ML estimates for possibly hypothetical materials:

We ran ML-r2SCAN+rVV10 on the (001) facet of YSbS₃ (Pnma, No. 62) and found that its ionization potential (IP) is 6.14 eV.
We ran ML-DFT (r2SCAN) on AlCa on a HfSiO₄ substrate (remark: a learned potential made the glass) and found that its unrelaxed interfacial separation energy per unit area is 2.18 J/m².